Mg2PbGeO6 in R3
functional: ML-r2SCAN+rVV10
modulus of elasticity in shear: 85 GPa